All results below come from a machine-learned surrogate that estimates what the named method would give; none is a calculation or measurement. Some random noise has been added.

Property: defect binding energy (pair and separate parts all uncharged, positive means bound); system: wurtzite ZnO with a single Mn atom replacing Zn sitting right next to the Sb-on-O substitution; ML-HSE06 value: 2.2 eV.
The ML-HSE06 number for the pairing energy (isolated neutral defects minus neutral pair, positive if bound) of an extra H atom between lattice sites and interstitial Li on neighbouring sites in CaF2 is 0.4 eV.
In the ML-HSE06 description of interstitial C next to a single Zn vacancy in ZnS (F-43m), the neutral-state binding energy is 3.4 eV.
Modelling the Ti-on-Te substitution with a vacancy on the Te sublattice as its nearest neighbour in monolayer MoTe2 (remark: all defects neutral) with ML-HSE06, one finds that the binding energy is 0.5 eV.
Here the pair dissociation energy (energy needed to split the neutral pair into isolated neutral defects) for a complex of the Pt_i defect and substitutional Be on the Ce site at nearest-neighbour separation in CeO2 (Fm-3m) is given by ML-HSE06 as about 6.00 eV.
Modelling Sb at a site normally held by O and Zn on the N sublattice on neighbouring sites in orthorhombic Si2N2O with ML-HSE06, one finds that the pairing energy (isolated neutral defects minus neutral pair, positive if bound) is about 2.0 eV.
